Estimates for ideal, clean interfaces

cubic Pt(110) with a cubic LaPt₂(110) overlayer by ML-estimated r²SCAN+rVV10 => ideal work of separation (W_sep) 4.43 J/m²
Fm-3m Be2C(111) on Immm Rb2PtS2(001) by ML-estimated r²SCAN+rVV10 => ideal work of separation (W_sep) 0.26 J/m²
R-3m LiPb(11-20) on P-31c Ti6O(0001) by ML-estimated r²SCAN+rVV10 => ideal work of separation (W_sep) 2.25 J/m²
hexagonal MnTe(0001) with a hexagonal Tm(10-11) overlayer by ML-estimated r²SCAN+rVV10 (remark: this method failed a lab check: work of separation) => ideal work of separation (W_sep) 1.92 J/m²
cubic ZrO₂(111) with a tetragonal Ni₂B(110) overlayer by ML-estimated r²SCAN+rVV10 (remark: this method failed a lab check: work of separation) => ideal work of separation (W_sep) 1.65 J/m²
tetragonal Sn(110) with a cubic V(111) overlayer by ML-estimated r²SCAN+rVV10 => ideal work of separation (W_sep) 3.3 J/m²
cubic BeSe(110) with a trigonal MgCl₂(0001) overlayer by ML-estimated r²SCAN+rVV10 => ideal work of separation (W_sep) 0.16 J/m²
monoclinic Ta₂O₅(100) with a hexagonal SrAg₅(0001) overlayer by ML-estimated r²SCAN+rVV10 (remark: this method failed a lab check: work of separation) => ideal work of separation (W_sep) 1.17 J/m²
Pm-3m SrTl(110) on F-43m GaP(110) by ML-estimated r²SCAN+rVV10 (remark: this method failed a lab check: work of separation) => ideal work of separation (W_sep) 1.4 J/m²
tetragonal Zr₂Si(101) with a cubic ZrMo₂(100) overlayer by ML-estimated r²SCAN+rVV10 => ideal work of separation (W_sep) 4.32 J/m²
trigonal CaCd₂P₂(0001) with a tetragonal ZrO₂(001) overlayer by ML-estimated r²SCAN+rVV10 => ideal work of separation (W_sep) 0.91 J/m²
Pm-3m Ni3Si(100) on Im-3m W(110) by ML-estimated r²SCAN+rVV10 => ideal work of separation (W_sep) 5.6 J/m²
CuAu(101) bonded to C-terminated tungsten carbide-structured WC(0001) by ML-estimated r²SCAN+rVV10 (remark: this method has passed no lab check, and failed one on pairs that react) => separation work 3.27 J/m²
orthorhombic PdSi(011) with a cubic ZrRu(100) overlayer by ML-estimated r²SCAN+rVV10 => ideal work of separation (W_sep) 4.27 J/m²
tetragonal Cr₅B₃(001) with a hexagonal Zr(0001) overlayer by ML-estimated r²SCAN+rVV10 => ideal work of separation (W_sep) 4.92 J/m²
Au(001) bonded to rock salt-structured KCl(110) by ML-estimated r²SCAN+rVV10 (remark: this method failed a lab check: a work of adhesion's change between two substrates) => separation work 0.47 J/m²
monoclinic Pt₃Si(11-1) with a cubic PaAs(100) overlayer by ML-estimated r²SCAN+rVV10 => ideal work of separation (W_sep) 2.88 J/m²
Fm-3m LaMg3(100) on P63/mmc Hf3Al3C5(0001) by ML-estimated r²SCAN+rVV10 => ideal work of separation (W_sep) 1.98 J/m²
orthorhombic CrB(010) with a tetragonal CuAl₂(101) overlayer by ML-estimated r²SCAN+rVV10 => ideal work of separation (W_sep) 4.16 J/m²
hexagonal MoS₂(0001) with a tetragonal PbTiO₃(100) overlayer by ML-estimated r²SCAN+rVV10 => ideal work of separation (W_sep) 0.64 J/m²
Pm-3m ZrRh3(100) on Fm-3m KCl(100) by ML-estimated r²SCAN+rVV10 (remark: this method failed a lab check: work of separation) => ideal work of separation (W_sep) 0.54 J/m²
hexagonal TaSi₂(0001) with a tetragonal FePt(100) overlayer by ML-estimated r²SCAN+rVV10 => ideal work of separation (W_sep) 4.43 J/m²
orthorhombic Rb₂PtS₂(011) with an orthorhombic NiSi(111) overlayer by ML-estimated r²SCAN+rVV10 (remark: this method failed a lab check: work of separation) => ideal work of separation (W_sep) 0.97 J/m²
Fm-3m Co(111) on Pnma NiGe(011) by ML-estimated r²SCAN+rVV10 => ideal work of separation (W_sep) 2.89 J/m²